Predictions of a model fitted to DFT for materials that may not exist (not simulated directly)

According to ML-r2SCAN+rVV10 with HSE06 band edges, an Al (100) contact to single-layer SnS (remark: this method failed a lab check) has a barrier height Φ<sub>Bn</sub> of 0.94 eV.